TaNbC (space group P4/nmm) by ML-DFT (r2SCAN) → resistivity at 300 K 15.6 μΩ cm
AlCoNiPt (space group R3) by ML-DFT (r2SCAN) → resistivity at 300 K 18.7 μΩ cm
K2Sb (space group P4/nmm) by ML-PBEsol+SOC → resistivity at 300 K 67 μΩ cm
MnFeSn (space group Pnma) by ML-DFT-PBEsol → resistivity at 300 K 45.2 μΩ cm
BiNi2 (space group Fd-3m) by ML-DFT (r2SCAN) → resistivity at 300 K 25.2 μΩ cm
Sc3C (space group R-3m) by ML-DFT (r2SCAN) → resistivity at 300 K 64 μΩ cm
Co15B16As (space group Cm) by ML-DFT (r2SCAN) → resistivity at 300 K 41.1 μΩ cm
Ce4Si3 (space group I-42m) by ML-PBEsol+SOC → resistivity at 300 K 197 μΩ cm
SrYGa4 (space group Immm) by ML-DFT (r2SCAN) → resistivity at 300 K 43.8 μΩ cm
Co2CrTe6 (space group R3) by ML-DFT (r2SCAN) → resistivity at 300 K 98 μΩ cm
Zr2Zn17 (space group R-3m) by ML-DFT (r2SCAN) → resistivity at 300 K 19.5 μΩ cm
La2Ni3Sn5 (space group Cmc21) by ML-DFT (r2SCAN) → resistivity at 300 K 62 μΩ cm
NbTi2N3 (space group P-3m1) by ML-DFT (r2SCAN) → resistivity at 300 K 28.2 μΩ cm
Ta8VB2C (space group P21/m) by ML-DFT (r2SCAN) → resistivity at 300 K 53 μΩ cm
Co2FeSi (space group Fm-3m) by ML-DFT-PBEsol → resistivity at 300 K 6.8 μΩ cm
Pd14PtRhAu8 (space group P-42m) by ML-DFT (r2SCAN) → resistivity at 300 K 13.7 μΩ cm
ThGeS (space group I4/mmm) by ML-PBEsol+SOC → resistivity at 300 K 22.9 μΩ cm
Mn4CoGe (space group I-4m2) by ML-DFT (r2SCAN) → resistivity at 300 K 58 μΩ cm
Th2Hg3Sn3 (space group Pmmm) by ML-DFT (r2SCAN) → resistivity at 300 K 26.6 μΩ cm
ThMoSi2 (space group Pnma) by ML-PBEsol+SOC → resistivity at 300 K 73 μΩ cm
ZnW7 (space group Im-3m) by ML-PBEsol+SOC → resistivity at 300 K 13.7 μΩ cm
Ta2ReC2 (space group I4/mmm) by ML-DFT (r2SCAN) → resistivity at 300 K 19.1 μΩ cm
Sc5Zn2CoNi2 (space group Pmmn) by ML-DFT-PBEsol → resistivity at 300 K 47 μΩ cm
SnTi4C6 (space group Cmcm) by ML-DFT-PBEsol → resistivity at 300 K 35.9 μΩ cm
ScZr2ZnO (space group P4/mmm) by ML-DFT-PBEsol → resistivity at 300 K 43.9 μΩ cm
NaSrAg3As2 (space group P42/mnm) by ML-DFT (r2SCAN) → resistivity at 300 K 47 μΩ cm
Ca3Cd5Ga10Au4 (space group Amm2) by ML-DFT (r2SCAN) → resistivity at 300 K 29.9 μΩ cm
NdGd2Fe2Ni6 (space group Im-3m) by ML-DFT-PBEsol → resistivity at 300 K 48 μΩ cm
LaAl2 (lanthanum dialuminide) (space group Fd-3m) by ML-DFT (r2SCAN) → resistivity at 300 K 50 μΩ cm
Y2Ti3Cu7Ag3 (space group P-3m1) by ML-DFT-PBEsol → resistivity at 300 K 69 μΩ cm
TaSn3 (space group Pm-3m) by ML-DFT (r2SCAN) → resistivity at 300 K 38.3 μΩ cm
AlIn (space group Cmcm) by ML-DFT-PBEsol → resistivity at 300 K 6.5 μΩ cm